{"compound": "PtBaN", "space_group": "P42/mmc", "method": "ML-HSE06", "estimated band gap [eV]": 0.00}